Machine-learning estimates, not calculations

compound; functional; remark; work of separation [J/m²]
film of SrSn(001) [Cmcm] on CoSi2(111) [Fm-3m]; ML-predicted r²SCAN+rVV10; -; 1.6
film of Nb(111) [Im-3m] on Al(111) [Fm-3m]; ML-predicted r²SCAN+rVV10; -; 3.5
film of Sr(0001) [P6_3/mmc] on Sb2Te(0001) [P-3m1]; ML-predicted r²SCAN+rVV10; -; 1.6
film of BaMoO4(101) [I4_1/a] on RbAgO(110) [I4/mmm]; ML-predicted r²SCAN+rVV10; -; 0.8
film of Sc2C(10-10) [P-3m1] on ThN(100) [Fm-3m]; ML-predicted r²SCAN+rVV10; -; 1.7
Cmcm FeAl6(100) on Fm-3m CsH(100); ML-predicted r²SCAN+rVV10; this method failed a lab check: work of separation; 0.6
film of ZrTe3(001) [P2_1/m] on Nb2Se(100) [C2/m]; ML-predicted r²SCAN+rVV10; -; 1
film of Na4OI2(001) [I4/mmm] on AgAlTe2(101) [I-42d]; ML-predicted r²SCAN+rVV10; -; 0.2
film of SrWO4(112) [I4_1/a] on Nd2O2S(0001) [P-3m1]; ML-predicted r²SCAN+rVV10; -; 1.1
film of Ir2Si(001) [Pnma] on NbSi2(10-11) [P6_222]; ML-predicted r²SCAN+rVV10; -; 4
film of Ru(0001) [P6_3/mmc] on NbIr(100) [P4/mmm]; ML-predicted r²SCAN+rVV10; -; 4.8
film of NbPd3(112) [I4/mmm] on Tm(10-10) [P6_3/mmc]; ML-predicted r²SCAN+rVV10; -; 3.6
film of Pt(110) [Fm-3m] on TiSi2(111) [Fddd]; ML-predicted r²SCAN+rVV10; -; 5
film of AuSn(10-10) [P6_3/mmc] on La2O2S(0001) [P-3m1]; ML-predicted r²SCAN+rVV10; this method failed a lab check: work of separation; 0.6
film of Zr5Al3C(10-11) [P6_3/mcm] on TaB2(10-11) [P6/mmm]; ML-predicted r²SCAN+rVV10; -; 3
film of LaSn3(100) [Pm-3m] on MoO3(100) [Pnma]; ML-predicted r²SCAN+rVV10; this method failed a lab check: work of separation; 2.1
film of ScNbO4(010) [P2/c] on CdTe(110) [F-43m]; ML-predicted r²SCAN+rVV10; -; 0.3
film of Ba2OTe(001) [P4/nmm] on AgScO2(01-12) [R-3m]; ML-predicted r²SCAN+rVV10; -; 0.5
CaMoO4(112)–Hf(0001) interface; ML-predicted r²SCAN+rVV10; this method failed a lab check: a work of adhesion's change between two substrates; 3
MoSi-terminated Mo3Si(001)–CuAu(101) interface; ML-predicted r²SCAN+rVV10; this method has passed no lab check, and failed one on pairs that react; 3.2
Fd-3m MgCu2(111) on Fm-3m Pt(111); ML-predicted r²SCAN+rVV10; -; 4.4
film of PrCd(111) [Pm-3m] on Na(110) [Im-3m]; ML-predicted r²SCAN+rVV10; -; 0.9
film of Zr3AlN(010) [Cmcm] on SrRuO3(100) [Pnma]; ML-predicted r²SCAN+rVV10; -; 3.9
film of Nb2C(011) [Pnma] on Mg(10-10) [P6_3/mmc]; ML-predicted r²SCAN+rVV10; -; 2.3